Estimates for ideal, clean interfaces

Pa-3 PdSb2(100) on Fm-3m Rh(111) by ML-predicted r²SCAN+rVV10 -> work of separation 2.5 J/m2
MgCl2(0001) [P-3m1] covered by MoC(10-10) [P-6m2] by ML-predicted r²SCAN+rVV10 (remark: this method failed a lab check: work of separation) -> work of separation 0.4 J/m2
InTe(111) [Fm-3m] covered by MgPd(111) [Pm-3m] by ML-predicted r²SCAN+rVV10 -> work of separation 2.3 J/m2
Au(111) in contact with Si-terminated Mo3Si(110) by ML-predicted r²SCAN+rVV10 (remark: this method has passed no lab check, and failed one on pairs that react) -> work of separation 2.6 J/m2
Mo2N(001) [I4_1/amd] covered by ZrTe3(001) [P2_1/m] by ML-predicted r²SCAN+rVV10 -> work of separation 1.6 J/m2
P6/mmm MgB2(10-11) on Pm-3m PrCd(100) by ML-predicted r²SCAN+rVV10 -> work of separation 2.3 J/m2
Li(110) [Im-3m] covered by Zr3Al3C5(0001) [P6_3/mmc] by ML-predicted r²SCAN+rVV10 -> work of separation 2.1 J/m2
RbTmO2(10-11) [R-3m] covered by HfRu(110) [Pm-3m] by ML-predicted r²SCAN+rVV10 (remark: this method failed a lab check: work of separation) -> work of separation 1.3 J/m2
Fm-3m LiI(100) on I-42d ZnSnSb2(100) by ML-predicted r²SCAN+rVV10 -> work of separation 0.2 J/m2
Pm-3m ZrRh3(111) on P4/nmm ThOS(001) by ML-predicted r²SCAN+rVV10 (remark: this method failed a lab check: work of separation) -> work of separation 2.1 J/m2
Ni3Si(100) [Pm-3m] covered by FePd(001) [P4/mmm] by ML-predicted r²SCAN+rVV10 -> work of separation 4.7 J/m2
Pm-3m TiRe(100) on P42/mnm MgSb2O6(100) by ML-predicted r²SCAN+rVV10 (remark: this method failed a lab check: work of separation) -> work of separation 4.2 J/m2
Im-3m Nb(110) on Pm-3m NbIr3(111) by ML-predicted r²SCAN+rVV10 -> work of separation 5.3 J/m2
P213 RhSi(100) on P63/mmc Er(10-11) by ML-predicted r²SCAN+rVV10 -> work of separation 3.6 J/m2
TiSi2(001) [Fddd] covered by YP(100) [Fm-3m] by ML-predicted r²SCAN+rVV10 -> work of separation 1.8 J/m2
Pd(111) on PbO(001) (litharge structure) by ML-predicted r²SCAN+rVV10 (remark: this method failed a lab check: a work of adhesion's change between two substrates) -> work of separation 1.3 J/m2
Be(0001) [P6_3/mmc] covered by Sr(10-10) [P6_3/mmc] by ML-predicted r²SCAN+rVV10 -> work of separation 1.9 J/m2
Fm-3m Ag(100) on I4/mcm BaTe2(101) by ML-predicted r²SCAN+rVV10 (remark: this method failed a lab check: work of separation) -> work of separation 1.2 J/m2
Fm-3m DyH2(111) on P-3m1 Ta2C(0001) by ML-predicted r²SCAN+rVV10 -> work of separation 2.6 J/m2
Sr2Nb5O9(001) [P4/mmm] covered by PdGe(011) [Pnma] by ML-predicted r²SCAN+rVV10 -> work of separation 1.3 J/m2
Ca(001) on PtSi(011) (MnP structure) by ML-predicted r²SCAN+rVV10 (remark: this method has passed no lab check, and failed one on pairs that react) -> work of separation 2.5 J/m2
Im-3m W(110) on Pnma NdScO3(100) by ML-predicted r²SCAN+rVV10 (remark: this method failed a lab check: work of separation) -> work of separation 2.3 J/m2
Zr(0001) on CoSi(001) (FeSi structure) by ML-predicted r²SCAN+rVV10 (remark: this method has passed no lab check, and failed one on pairs that react) -> work of separation 4.3 J/m2
MgAu(110) [Pm-3m] covered by ZrSi2(021) [Cmcm] by ML-predicted r²SCAN+rVV10 -> work of separation 1.9 J/m2